A fitted model's guesses for known or invented materials (not simulated directly).

| Compound | Functional | Remark | Unrelaxed work of separation [J/m^2] |
|---|---|---|---|
| W3Zn/a-Al2O3 interface | ML-r2SCAN | a learned potential made the glass | 1.5 |